These calculated values have been blurred a little, so none is exact

HfZrO4 (Pc), Al on Hf's site next to Ti on Hf's site, an ordered alloy
functional: approximate HSE06
remark: Al_Hf–Ti_Hf(+1) can rearrange into a lower defect; Al_Hf–Ti_Hf can rearrange into a lower defect; the host may rearrange around Al_Hf–Ti_Hf(+1)
ε(+/0) − Ev: 0.9 eV